Surrogate-model predictions

Crystal  Method  Remark  Interfacial work of separation [J m⁻²]
interface between Os(0001) and WSi-terminated W5Si3-structured W₅Si₃(110)  surrogate r²SCAN+rVV10  this method has passed no lab check, and failed one on pairs that react  5.1
Cmcm VB(010) on Cmcm ZrSi2(010)  surrogate r²SCAN+rVV10  -  4.9